amorphous silicon aluminum oxynitride (Al/(Si+Al) = 0.3, N/(N+O) = 0.21)
functional: ML-r2SCAN+rVV10
remark: a learned potential made the glass
dens.: 2.64 g/cc

amorphous In₀.₈W₀.₁Mg₀.₁O₁.₆
functional: ML-r2SCAN+rVV10
remark: a learned potential made the glass
dens.: 6.73 g/cc

amorphous In63Mo19Mg18 oxide
functional: ML-r2SCAN+rVV10
remark: a learned potential made the glass
dens.: 6.25 g/cc

amorphous gallium silicon phosphorus oxynitride (Si/(Ga+Si+P) = 0.35, P/(Ga+Si+P) = 0.2, N/(N+O) = 0.14)
functional: ML-r2SCAN+rVV10
remark: a learned potential made the glass
dens.: 3.44 g/cc